Machine-learning estimates, not calculations

According to ML-predicted r2SCAN+rVV10, the cubic ScAl3 (100)/hexagonal Ti2InN (0001) interface has a work per unit area to separate the interface into two free surfaces of 3.93 J m-2.
At the ML-predicted r2SCAN+rVV10 level, the cubic LaSn3 (111)/1:2 ordered perovskite Ba3MgNb2O9 (0001) interface (remark: this method failed a lab check: work of separation) shows a work per unit area to separate the interface into two free surfaces of 1.21 J m-2.
At the ML-predicted r2SCAN+rVV10 level, P63/mmc Os(0001) on P42/mnm TiO2(101) (remark: this method failed a lab check: work of separation) shows a work per unit area to separate the interface into two free surfaces of 1.96 J m-2.
According to ML-predicted r2SCAN+rVV10, the cubic ScPt (111)/body-centered cubic Ta (110) interface has a work per unit area to separate the interface into two free surfaces of 3.62 J m-2.
According to ML-predicted r2SCAN+rVV10, the cubic YB12 (111)/trigonal CaCd2Sb2 (0001) interface (remark: this method failed a lab check: work of separation) has a work per unit area to separate the interface into two free surfaces of 1.27 J m-2.
According to ML-predicted r2SCAN+rVV10, the antifluorite Rh2P (111)/hexagonal TaS2 (0001) interface has a work per unit area to separate the interface into two free surfaces of 1.37 J m-2.
At the ML-predicted r2SCAN+rVV10 level, Sr(111) on PbWO4(001) (scheelite structure) (remark: this method failed a lab check: a work of adhesion's change between two substrates) shows a reversible work per unit area to separate the interface into two free surfaces of 1.17 J m-2.
According to ML-predicted r2SCAN+rVV10, the cubic ThO2 (110)/ilmenite-type CaSnO3 (10-14) interface has a work per unit area to separate the interface into two free surfaces of 1.62 J m-2.
At the ML-predicted r2SCAN+rVV10 level, Pm-3m NiAl(110) on P21/c Ca3WO6(10-1) (remark: this method failed a lab check: work of separation) shows a work per unit area to separate the interface into two free surfaces of 1.44 J m-2.
According to ML-predicted r2SCAN+rVV10, the tetragonal Na2HgO2 (110)/trigonal CaCd2Sb2 (0001) interface has a work per unit area to separate the interface into two free surfaces of 0.57 J m-2.
According to ML-predicted r2SCAN+rVV10, P63/mmc Mg(10-11) on I4/m Ti5Te4(100) has a work per unit area to separate the interface into two free surfaces of 0.58 J m-2.
According to ML-predicted r2SCAN+rVV10, the tetragonal Mo3B2 (100)/hexagonal FeSn (20-21) interface has a work per unit area to separate the interface into two free surfaces of 3.33 J m-2.
According to ML-predicted r2SCAN+rVV10, the B2 HoHg (110)/orthorhombic Ir2Si (010) interface has a work per unit area to separate the interface into two free surfaces of 3.43 J m-2.
At the ML-predicted r2SCAN+rVV10 level, I4/mmm Y2BiO2(001) on P63/mmc Tb(10-10) shows a work per unit area to separate the interface into two free surfaces of 2.55 J m-2.
According to ML-predicted r2SCAN+rVV10, Fm-3m CoSi2(111) on R-3m RbTmO2(10-11) (remark: this method failed a lab check: work of separation) has a work per unit area to separate the interface into two free surfaces of 0.64 J m-2.
At the ML-predicted r2SCAN+rVV10 level, Fm-3m TbAs(100) on Pa-3 PdAs2(100) shows a work per unit area to separate the interface into two free surfaces of 1.34 J m-2.